Surrogate-model predictions

estimated r2SCAN+rVV10 run on Im-3m W (100) grown on P6/mmm YCo5 (11-21) finished: work of separation (WoS) = 4.89 J/m^2
estimated r2SCAN+rVV10 run on P63/mmc TiSe(10-10) on I41/amd YSi2(101) finished: work of separation (WoS) = 1.47 J/m^2
estimated r2SCAN+rVV10 run on Pm-3m TiRe (100) grown on Cmc2_1 K2Se3 (110) (remark: this method failed a lab check: work of separation) finished: work of separation (WoS) = 2.79 J/m^2
estimated r2SCAN+rVV10 run on Fm-3m PbSe (100) grown on Fm-3m PbS (111) finished: work of separation (WoS) = 0.29 J/m^2